Surrogate-model predictions

{"compound": "P63/mmc La(0001) on I4/mmm In(110)", "method": "ML-r²SCAN+rVV10", "ideal work of separation [J m-2]": 2.04}